{"formula": "(100)-oriented P3Ti5 surface", "sg": "Pm-3m", "xc": "ML-r2SCAN", "work function Φ [eV]": 3.88}
{"formula": "amorphous SiO2/HfO2 with an oxide layer of 50% Tb and 50% Zr", "xc": "ML-r2SCAN", "remark": "a learned potential made the glass; this method failed a lab check; the HfO2 is largely crystalline", "threshold voltage shift ΔVth [V]": -0.247}
{"formula": "(21-30)-oriented Al2Cu3Sr surface", "sg": "P6/mmm", "xc": "ML-RPBE", "ΔE_N (RPBE) [eV]": -0.64}
{"formula": "amorphous Al70Ti30 oxide", "xc": "ML-HSE06", "remark": "a learned potential made the glass", "estimated electronic gap counting tail states [eV]": 4.37}
{"formula": "MnPd(110) contact on BeS(110)", "xc": "ML-r2SCAN+rVV10 with HSE06 band edges", "remark": "this method failed a lab check", "n-type Schottky barrier height [eV]": 1.66}
{"formula": "AsFeS", "sg": "P21/c", "case": "H_i, at the chemical potential limit most favorable to the defect", "xc": "ML-r2SCAN with HSE06 band edges", "remark": "further charges may be stable", "midgap formation energy [eV]": 1.48}
{"formula": "Ba3Ni7B2", "sg": "I4/m", "case": "(110) surface", "xc": "ML-r2SCAN", "surface energy γ [J/m2]": 0.68}
{"formula": "ordered In0.5Ga0.5Te", "sg": "R3m", "xc": "ML-r2SCAN", "bulk modulus K [GPa]": 17.0}
{"formula": "Ge2O3Se", "sg": "C2", "xc": "ML-HSE06", "estimated energy band gap [eV]": 3.59}
{"formula": "amorphous Sb34As17S49", "xc": "ML-HSE06", "remark": "a learned potential made the glass", "estimated electronic band gap ignoring tail states [eV]": 2.09}
{"formula": "W(110)/1L Bi2Se3", "xc": "ML-r2SCAN+rVV10 with HSE06 band edges", "remark": "this method failed a lab check", "n-type Schottky barrier height [eV]": -0.43}
{"formula": "film of Pt3Sn(111) on La-terminated La2SiO5(010)", "xc": "ML-r2SCAN+rVV10", "remark": "this method failed a lab check", "work of separation [J/m2]": 0.98}
{"formula": "a-Te–Al–Ge–Nb–O (20.6 at.% Te, 8.6 at.% Al, 2.7 at.% Ge, 2.4 at.% Nb and 65.6 at.% O)", "xc": "ML-r2SCAN+rVV10", "remark": "a learned potential made the glass", "energy of formation [eV/atom]": -1.74}
{"formula": "CsNdO12P4", "sg": "P21/c", "xc": "ML-r2SCAN", "electron effective mass m* [m_0]": 0.55}
{"formula": "SrO(100)/hexagonal C(0001)", "xc": "ML-r2SCAN+rVV10", "remark": "this method failed a lab check", "work of separation [J/m2]": 0.41}
{"formula": "(001)-oriented Ca2O7Te2 surface", "sg": "Cm", "case": "from the bulk band edges", "xc": "ML-r2SCAN", "VBM depth below vacuum [eV]": 6.25}